an ML model of the study of a defect (r²SCAN, against HSE06's band edges) predicts that a lead atom occupying a beryllium lattice site in BeS (No. 216) (remark: further charges may be stable) has an E_form (mid-gap Fermi level, growth conditions favoring the defect) of 3.45 eV.